Estimated by a model fitted to DFT

With estimated r2SCAN+rVV10, we obtain for cubic PbSe(111) covered by cubic K₂O(111) a work per unit area to separate the interface into two free surfaces of 0.76 J/m². Calculations on monoclinic Ta₂O₅(100) covered by trigonal BaMg₂Sb₂(0001) with estimated r2SCAN+rVV10 yield a work per unit area to separate the interface into two free surfaces of 0.77 J/m². Calculations on rhombohedral BiI₃(0001) covered by cubic Na₂S(111) with estimated r2SCAN+rVV10 yield a work per unit area to separate the interface into two free surfaces of 0.31 J/m². Calculations on B2 YbIn(100) covered by face-centered cubic Pt(100) with estimated r2SCAN+rVV10 yield a work per unit area to separate the interface into two free surfaces of 3.99 J/m². With estimated r2SCAN+rVV10, we obtain for C49 ZrSi₂(010) covered by face-centered cubic Pd(100) a work per unit area to separate the interface into two free surfaces of 4.95 J/m². With estimated r2SCAN+rVV10, we obtain for orthorhombic Pd₇Se₄(010) covered by face-centered cubic Pb(100) a work per unit area to separate the interface into two free surfaces of 1.82 J/m². With estimated r2SCAN+rVV10, we obtain for CsCl-type TiRe(110) covered by orthorhombic IrSi(101) a work per unit area to separate the interface into two free surfaces of 5.02 J/m². With estimated r2SCAN+rVV10, we obtain for tetragonal Ba₂Nb₅O₉(001) covered by cubic CoAl(100) a work per unit area to separate the interface into two free surfaces of 2.53 J/m². With estimated r2SCAN+rVV10, we obtain for P6222 TaGe2(10-10) on Fm-3m VH2(111) a work per unit area to separate the interface into two free surfaces of 2.26 J/m². With estimated r2SCAN+rVV10, we obtain for rhombohedral KPrO₂(101̄4) covered by orthorhombic GdAlO₃(100) a work per unit area to separate the interface into two free surfaces of 0.99 J/m². With estimated r2SCAN+rVV10, we obtain for tetragonal Ba₂PbO₄(110) covered by rhombohedral ZnSnF₆(011̄2) a work per unit area to separate the interface into two free surfaces of 0.98 J/m². Calculations on tetragonal CdZnTe₂(100) [zincblende (110)] covered by tetragonal NbTe₄(100) with estimated r2SCAN+rVV10 (remark: this method failed a lab check: work of separation) yield a work per unit area to separate the interface into two free surfaces of 0.34 J/m². Calculations on trigonal Ag₂F(101̄0) covered by hexagonal VB₂(101̄2) with estimated r2SCAN+rVV10 yield a work per unit area to separate the interface into two free surfaces of 3.28 J/m². With estimated r2SCAN+rVV10, we obtain for chalcopyrite AgAlTe₂(101) covered by cubic Mg₂Sn(110) a work per unit area to separate the interface into two free surfaces of 0.8 J/m². With estimated r2SCAN+rVV10, we obtain for orthorhombic Bi₂O₂S(021) covered by α-W(110) (remark: this method failed a lab check: work of separation) a work per unit area to separate the interface into two free surfaces of 1.9 J/m². With estimated r2SCAN+rVV10, we obtain for Pm-3m Sc3InN(110) on F-43m ZnTe(100) (remark: this method failed a lab check: work of separation) a work per unit area to separate the interface into two free surfaces of 1.73 J/m².